Calculated results with some random noise added

compound & space group & case & theory & rate-limiting migration barrier (within the (0 0 1) plane) [eV] \\
\hline
Al2O3 & R-3c & Pd migration by the interstitial mechanism, corundum, charge 0 & approximate r2SCAN & 1.55 \\